Machine-learning estimates, not calculations

Crystal, Functional, Remark, Work of interfacial separation [J m-2]
cubic HfRu(111)/tetragonal WSi2(110) stack, ML-r²SCAN+rVV10, -, 4.99
tetragonal MoO2(001)/orthorhombic InBr(010) stack, ML-r²SCAN+rVV10, this method failed a lab check: work of separation, 0.66